## LiBe2InTe4 (I-4), interstitial Cl
ML-r2SCAN, against HSE06's band edges results
defect's deepest level, from the nearer band edge: 0.88 eV